Estimates for ideal, clean interfaces

tetragonal Cu2S (101) with a chalcopyrite MgGeP2 (001) overlayer
functional: ML-predicted r²SCAN+rVV10
work of separation: 0.92 J/m²

orthorhombic Sb2S3 (100) with a cubic TiW (110) [bcc (110)] overlayer
functional: ML-predicted r²SCAN+rVV10
remark: this method failed a lab check: work of separation
work of separation: 3.06 J/m²

tetragonal Na2HgO2 (110) with a tetragonal Mo5Si3 (100) overlayer
functional: ML-predicted r²SCAN+rVV10
remark: this method failed a lab check: work of separation
work of separation: 2.14 J/m²

Pm-3m PrMg(110) on C2/c Cu6Sn5(110)
functional: ML-predicted r²SCAN+rVV10
work of separation: 2.22 J/m²

cubic AlAs (111)B with a trigonal Pr2O3 (0001) overlayer
functional: ML-predicted r²SCAN+rVV10
work of separation: 1.5 J/m²

cubic NaCl (110) with an orthorhombic CaTi2O4 (001) overlayer
functional: ML-predicted r²SCAN+rVV10
remark: this method failed a lab check: work of separation
work of separation: 0.59 J/m²

Pm-3m LuMg(100) on I4/m Nb21S8(110)
functional: ML-predicted r²SCAN+rVV10
work of separation: 3.24 J/m²

P-3m1 TiTe2(0001) on Pm-3n Nb3Pt(111)
functional: ML-predicted r²SCAN+rVV10
work of separation: 2.18 J/m²

rhombohedral Ni3Se2 (01-12) with a cubic VN (100) overlayer
functional: ML-predicted r²SCAN+rVV10
work of separation: 0.64 J/m²

rhombohedral PdCoO2 (0001) with a cubic ZrIr3 (111) overlayer
functional: ML-predicted r²SCAN+rVV10
work of separation: 5.43 J/m²

orthorhombic TcP3 (100) with a tetragonal Cu2ZnGeS4 (103) overlayer
functional: ML-predicted r²SCAN+rVV10
work of separation: 0.98 J/m²

orthorhombic SrGa2Te4 (010) with a hexagonal Sc5Si3 (0001) overlayer
functional: ML-predicted r²SCAN+rVV10
remark: this method failed a lab check: work of separation
work of separation: 1.62 J/m²

413 MAX phase AlTi4N3 (0001) with a monoclinic HfTe3 (001) overlayer
functional: ML-predicted r²SCAN+rVV10
work of separation: 2.46 J/m²

Ag (111) coating on B-terminated MoB2 (0001)
functional: ML-predicted r²SCAN+rVV10
remark: this method has passed no lab check, and failed one on pairs that react
work of separation: 2.25 J/m²

cubic K2O (110) with a cubic TaN (100) overlayer
functional: ML-predicted r²SCAN+rVV10
remark: this method failed a lab check: work of separation
work of separation: 1.48 J/m²

pyrochlore La2Zr2O7 (110) with a rhombohedral Y2C (10-14) overlayer
functional: ML-predicted r²SCAN+rVV10
remark: this method failed a lab check: work of separation
work of separation: 1.42 J/m²

trigonal SrMg2Sb2 (10-11) with a β-K2SO4 (001) overlayer
functional: ML-predicted r²SCAN+rVV10
work of separation: 0.41 J/m²

orthorhombic Cr3C2 (001) with a rhombohedral As (0001) overlayer
functional: ML-predicted r²SCAN+rVV10
work of separation: 2.16 J/m²

C49 ZrSi2 (010) with a tetragonal TiAlN2 (001) [rock salt (100)] overlayer
functional: ML-predicted r²SCAN+rVV10
work of separation: 2.72 J/m²

hexagonal AlB2 (0001) with an orthorhombic Ti6Ge5 (010) overlayer
functional: ML-predicted r²SCAN+rVV10
work of separation: 2.81 J/m²

tetragonal SrWO4 (001) with an α-W (111) overlayer
functional: ML-predicted r²SCAN+rVV10
remark: this method failed a lab check: work of separation
work of separation: 1.8 J/m²

B2 TbMg (110) with a tetragonal Ta3B2 (100) overlayer
functional: ML-predicted r²SCAN+rVV10
work of separation: 2.92 J/m²

cubic SrTl (110) with an orthorhombic IrSi (010) overlayer
functional: ML-predicted r²SCAN+rVV10
work of separation: 2.29 J/m²

orthorhombic SrH2 (001) with a cubic BaF2 (111) overlayer
functional: ML-predicted r²SCAN+rVV10
work of separation: 0.54 J/m²